A fitted model's guesses for real and hypothetical materials.

We ran ML-r²SCAN+rVV10 on a-YLaOxNy (Y:La = 94:6, O:N = 95:5) (remark: a learned potential made the glass) and found that its average coordination number of the cations is 5.90.
We ran ML-r²SCAN+rVV10 on amorphous Si61Zr24Al15 oxide (remark: a learned potential made the glass) and found that its average coordination number of the cations is 4.43.
We ran ML-r²SCAN+rVV10 on amorphous Te79Lu12Sb9 oxide (remark: a learned potential made the glass) and found that its average coordination number of the cations is 4.43.
We ran ML-r²SCAN+rVV10 on a-SiHfOxNy (Si:Hf = 78:22, O:N = 70:30) (remark: a learned potential made the glass) and found that its average coordination number of the cations is 4.34.
We ran ML-r²SCAN+rVV10 on a-LaHfZrOxNy (La:Hf:Zr = 47:42:11, O:N = 90:10) (remark: a learned potential made the glass) and found that its average coordination number of the cations is 6.38.
We ran ML-r²SCAN+rVV10 on a-Si0.41P0.37Al0.16Zn0.06O2.045 (remark: a learned potential made the glass) and found that its average coordination number of the cations is 4.05.
When a-Ta0.71Ge0.15Ga0.14O2.285 is calculated with ML-r²SCAN+rVV10 (remark: a learned potential made the glass), the average coordination number of the cations is 5.24.
We ran ML-r²SCAN+rVV10 on a-Sn0.74In0.15Ge0.11O1.925 (remark: a learned potential made the glass) and found that its average coordination number of the cations is 5.75.
We ran ML-r²SCAN+rVV10 on a-Si0.49Sn0.3Zn0.21O1.79 (remark: a learned potential made the glass) and found that its average coordination number of the cations is 4.52.
When a-Si0.41Al0.28B0.23Na0.08O1.625 is calculated with ML-r²SCAN+rVV10 (remark: a learned potential made the glass), the average coordination number of the cations is 3.96.
When a-Si0.64Ba0.22Ti0.14O1.78 is calculated with ML-r²SCAN+rVV10 (remark: a learned potential made the glass), the average coordination number of the cations is 4.92.
We ran ML-r²SCAN+rVV10 on a-SiLaOxNy (Si:La = 76:24, O:N = 48:52) (remark: a learned potential made the glass) and found that its average coordination number of the cations is 4.71.
We ran ML-r²SCAN+rVV10 on amorphous Zr59Bi30Ti11 oxide (remark: a learned potential made the glass) and found that its average coordination number of the cations is 6.06.
We ran ML-r²SCAN+rVV10 on amorphous Hf84N16 oxide (remark: a learned potential made the glass) and found that its average coordination number of the cations is 6.17.
When a-Hf0.5B0.3Ti0.2O1.85 is calculated with ML-r²SCAN+rVV10 (remark: a learned potential made the glass), the average coordination number of the cations is 5.38.
We ran ML-r²SCAN+rVV10 on a-SiAlOxNy (Si:Al = 58:42, O:N = 23:77) (remark: a learned potential made the glass) and found that its average coordination number of the cations is 4.09.
We ran ML-r²SCAN+rVV10 on a-Zn0.75Y0.19In0.06O1.125 (remark: a learned potential made the glass) and found that its average coordination number of the cations is 4.53.
We ran ML-r²SCAN+rVV10 on a-Nb0.86Ta0.14O2.5 (remark: a learned potential made the glass) and found that its average coordination number of the cations is 5.55.
When a-Si0.76Sr0.17Al0.07O1.795 is calculated with ML-r²SCAN+rVV10 (remark: a learned potential made the glass), the average coordination number of the cations is 4.45.
When a-Ta0.77Te0.16Al0.07O2.35 is calculated with ML-r²SCAN+rVV10 (remark: a learned potential made the glass), the average coordination number of the cations is 5.28.
When a-Hf0.69Al0.16Si0.15O1.92 is calculated with ML-r²SCAN+rVV10 (remark: a learned potential made the glass), the average coordination number of the cations is 5.73.
We ran ML-r²SCAN+rVV10 on amorphous As64Sn26Si10 oxide (remark: a learned potential made the glass) and found that its average coordination number of the cations is 4.67.
We ran ML-r²SCAN+rVV10 on a-Al0.63Nb0.37O1.87 (remark: a learned potential made the glass) and found that its average coordination number of the cations is 5.04.
When a-W0.34Al0.3Ga0.23Sn0.13O2.075 is calculated with ML-r²SCAN+rVV10 (remark: a learned potential made the glass), the average coordination number of the cations is 4.85.
When a-Y0.34Zr0.32Ga0.2W0.14O1.87 is calculated with ML-r²SCAN+rVV10 (remark: a learned potential made the glass), the average coordination number of the cations is 5.99.
We ran ML-r²SCAN+rVV10 on a-Hf0.56Sr0.26Ba0.14Si0.04O1.6 (remark: a learned potential made the glass) and found that its average coordination number of the cations is 6.21.
We ran ML-r²SCAN+rVV10 on a-Si0.67Mg0.19La0.09K0.05O1.69 (remark: a learned potential made the glass) and found that its average coordination number of the cations is 4.57.
When a-SiYOxNy (Si:Y = 90:10, O:N = 61:39) is calculated with ML-r²SCAN+rVV10 (remark: a learned potential made the glass), the average coordination number of the cations is 4.20.
We ran ML-r²SCAN+rVV10 on amorphous Ti34Si26B21Fe19 oxide (remark: a learned potential made the glass) and found that its average coordination number of the cations is 4.34.
We ran ML-r²SCAN+rVV10 on a-In0.62Zn0.2Zr0.18O1.49 (remark: a learned potential made the glass) and found that its average coordination number of the cations is 5.47.
When a-Pb0.58Bi0.42O1.21 is calculated with ML-r²SCAN+rVV10 (remark: a learned potential made the glass), the average coordination number of the cations is 4.26.
We ran ML-r²SCAN+rVV10 on a-Te0.82Ge0.18O2 (remark: a learned potential made the glass) and found that its average coordination number of the cations is 4.17.